Estimated by a model fitted to DFT

We ran estimated r2SCAN+rVV10 on Au(100) on top of Zr(0001) and found that its work of separation W_sep is 4.13 J m-2.

We ran estimated r2SCAN+rVV10 on Fm-3m VN(100) on Fm-3m Th(111) and found that its work of separation W_sep is 2.47 J m-2.